Properties predicted by machine learning for real and hypothetical materials.

Calculations on CsTbS2 (space group R-3m) with ML-r²SCAN+rVV10 yield an electron effective mass of 0.5 electron masses.
With ML-r2SCAN, we obtain for Fr2AgVSe4 (space group Fddd) an electron effective mass of 5 electron masses.